crystal; space group; system; functional; remark; result
Sr3Ca3Si4Ge4Pd4; P-42m; -; ML-r2SCAN; -; plasma energy 3.42 eV
In₄GeAs₂S; I4̄, No. 82; point defect Hᵢ; an ML model of the study of a defect (r²SCAN+rVV10, against HSE06's band edges); further charges may be stable; defect formation energy for a midgap Fermi level, minimized over the allowed atomic chemical potentials 1.04 eV
Ca3IrRh3O11; Pbam; (211) surface; ML-r2SCAN; -; surface energy σ 1.38 J m⁻²
Sn₁₁GeSe₂₄; P3̄m1, No. 164; (101̄0) surface plane, from the bulk band edges; ML-r2SCAN; -; IP 6.02 eV
Be₇SiSnCN₆; P312, No. 149; -; ML-r2SCAN; -; ε_s 13.5
RhVS₄; Pnc2, No. 30; -; ML-HSE06; -; predicted energy band gap 0.56 eV
Be₂GeSiN₄; P2₁, No. 4; point defect Mn(Be); ML-r²SCAN with HSE06 band edges; further charges may be stable; charge-state transition level (0/-) referenced to the VBM 4.99 eV
CaAc₃Cr₄O₁₂; Pm, No. 6; -; ML-r²SCAN+U; -; bulk modulus 186 GPa